ML estimates for possibly hypothetical materials (not calculations)

We ran ML-r²SCAN on monoclinic Ba2PtGe2 (C2/m) and found that its B0 is 42.4 GPa. We ran ML-r²SCAN on monoclinic Ca2LaNbO6 (Pc) and found that its B0 is 134 GPa.